Crystal	Space group	Functional	Remark	Result
a-Ge37Te21Se42 (at.%)	-	ML-DFT-HSE06	a learned potential made the glass	estimated band gap (tail states excluded) 1.67 eV
Ta4Ti4PW7C16	Pm	ML-DFT-r2SCAN	-	estimated E_gap 0.00 eV
P2SeS2 (4 0 1)	C2/m	ML-r²SCAN+rVV10	-	specific surface energy 0.20 J/m2
PbCrKOS3 (0001)	R-3	ML-DFT-r2SCAN	-	ionization energy 3.39 eV
AuGaCu2Ti2	I-42d	ML-DFT-r2SCAN	without LO-TO splitting	highest-frequency Γ mode without LO–TO splitting 275 cm⁻¹
amorphous Al51Si40Ti9 oxide	-	ML-r²SCAN+rVV10	a learned potential made the glass	elastic modulus 100 GPa
CuHoAsO	P4/nmm	ML-DFT-r2SCAN	4f levels left out	estimated E_gap 0.00 eV
Ca2YS2O8(PO4)	C2/c	ML-DFT-r2SCAN	-	E_form -2.64 eV atom⁻¹